# Properties predicted by machine learning

Crystal & Space group & System & Method & Remark & Result \\
\hline
LaNbO$_4$ & No. 141 & S-for-O substitution (SO), in the growth that favours it most & ML-r2SCAN with HSE06 band edges & further charges may be stable & formation energy at the VBM for charge state 0 1.32 eV \\
Y4HfFe5 & P4/mmm & - & ML-r2SCAN & - & Re(ε) at 633 nm 0.0 \\